# Neural-network predictions for materials that may not exist

Crystal, Symmetry, Theory, Remark, top zone-centre optical mode [cm^-1]
C1 Mg2 Ni6, "Fm3̄m, no. 225", ML-DFT (r2SCAN), without LO-TO splitting, 607
Ac1 Bi1 O6 Ra2, "P3̄, no. 147", ML-DFT (r2SCAN), without LO-TO splitting, 630
F5 Sb1, "Pnma, no. 62", ML-r2SCAN+rVV10, without LO-TO splitting, 750
Al6 As1 O12, "R3̄, no. 148", ML-DFT (r2SCAN), without LO-TO splitting, 832
Ca2SiGeO6, P21/c, ML-hybrid DFT (HSE06), without LO-TO splitting, 845
Ba2 Hg2 Mo1 O10 Ti2, "P1̄, no. 2", ML-PBEsol+U, without LO-TO splitting, 850
F6 Fe1 Sr1, "R3̄, no. 148", ML-DFT (r2SCAN), without LO-TO splitting, 602
Rb3IrF7, Cm, ML-PBEsol+U, without LO-TO splitting, 580
Ba7Lu10Se22, I41/a, ML-DFT (r2SCAN), without LO-TO splitting, 206
Ca3B2S6, C2/c, ML-DFT (r2SCAN), without LO-TO splitting, 878
KYSe2, R-3m, ML-r2SCAN+rVV10, without LO-TO splitting, 205
O3 S1 Te2, "Pmn2₁, no. 31", ML-DFT (r2SCAN), without LO-TO splitting, 786